Surrogate-model predictions

crystal & symmetry & case & theory & remark & (0/−) CTL above the VBM [eV] \\
\hline
monoclinic HfO2 & P21/c & Cu on Hf's site next to a vacancy of O & surrogate HSE06 & shallow levels aren't counted & 2.49 \\
corundum (Al$_{2}$O$_{3}$) & - & pair made of Mo incorporated on the Al sublattice and Ti incorporated on the Al sublattice & ML-HSE06 & shallow levels aren't counted & 5.95 \\